Estimates for ideal, clean interfaces

* AlP(100) covered by TaAs(001): ML-r2SCAN+rVV10 (remark: this method failed a lab check: work of separation) work of separation 3.24 J/m²